These calculated values have been blurred a little, so none is exact

Compound & System & Theory & Remark & Result \\
\hline
m-HfO2 & Sr substituting for Hf paired with W substituting for Hf & approximate HSE06 & - & ε(0/-1) referenced to the valence band edge 3.79 eV \\
hexagonal La2O3 & interstitial H next to interstitial H & approximate HSE06 & - & 0/-2 level, VBM-referenced 3.95 eV \\
bixbyite Y2O3 & one Zr atom in place of a host Y atom paired with Zr at a site normally held by Y at nearest-neighbour distance & approximate HSE06 & - & E(0/-1) − E_VBM 5.46 eV \\
hexagonal GeO2 & Hf at a Ge site next to a H_i interstitial & approximate HSE06 & the host may rearrange around Hf_Ge–H_i(-1) & +1/-1 charge-state transition energy above the VBM 4.55 eV \\
wurtzite AlN & Ge on Al's site next to Si on Al's site & approximate HSE06 & - & position of the 0/-2 level above the VBM 5.68 eV \\
monoclinic ZrO2 & Ba at a Zr site & approximate HSE06 & the host may rearrange around Ba_Zr(+2); the host may rearrange around Ba_Zr(+1); a lower state of Ba_Zr(+1) may be missing; a lower state of Ba_Zr(+2) may be missing & +2/+1 thermodynamic level (from VBM) 0.26 eV \\
α-Al2O3 & Cl on O's site next to Si on Al's site & approximate HSE06 & - & position of the +2/0 level above the VBM 6.13 eV \\
β-Si3N4 & C_N-C_Si complex & approximate HSE06 & - & (+2/+1) level measured from the valence band maximum -0.24 eV \\